ML estimates for real and hypothetical materials (not calculations).

Calculations on Zr3Fe4Os2 (space group F-43m) with ML-r2SCAN yield a G of 75 GPa.

With ML-r2SCAN+U, we obtain for Sr₃YGdO₆ (space group No. 9) a G of 56 GPa.